Estimates, from a fitted model

# ML-estimated mean atomic volume [Å³ per atom]; ML-estimated θ_D [kelvins]; ML-estimated linear coefficient of thermal expansion [10⁻⁶/K]
Ba0.7Sr0.3SnF4 17.1, 240, 22.6
Ta2H10P4Cl8O3 17.2, 190, 25.8
LuCu2Si2 (I4/mmm) 15.3, 390, 12.4
KCa10P1.75V5.25O28 13.6, 480, 11.0
VRb2H5O6 12.9, 260, 26.8
GeH7C3ClO 11.3, 240, 27.4
YbSbS 24, 230, 15.5
Hf3Rb4Se14 30, 170, 24.1
LaBa2C3S9F 23, 240, 19.4
C5H4MgNO3P 11.2, 360, 18.7
rhombohedral K0.47Bi0.47Ba0.06Ti0.98V0.02O3 (R3c) 12.4, 400, 8.3
TiMgGeO5 11.4, 610, 8.8
ScKH4O4 10.5, 430, 19.2
BaV0.85Nb0.15Sn2S6 24, 230, 13.2
Na2MgSb2Mn 27, 210, 22.6
H8AuC2O2N4Br 11.2, 210, 27.4
Nd7BP2O17 13.7, 410, 9.4
ZrRh2 16.0, 330, 9.3
HgH9C4OBr2 12.3, 180, 29.3
Li2P7Ru12 13.5, 370, 9.7
SmKPHS5 23, 240, 20.4
KBN3O9F5 13.6, 230, 35.8
Sc7As6O24 11.6, 580, 5.9
NaGe12Pd4 18.5, 230, 13.8
Co2Hg1.99Ag0.01H2S2O11 11.6, 290, 13.2
C2FFeH4KO6 11.3, 350, 19.7
EuMnSi 22, 280, 16.0
PtCa4Rb2Cl2N4 21, 280, 20.6
AgCSeN 21, 130, 19.8
Ru2NiAl2Nd 16.4, 340, 10.0
Cd2TlCl5 27, 160, 26.2
Hg3SbIn0.08As0.92S3 25, 140, 18.6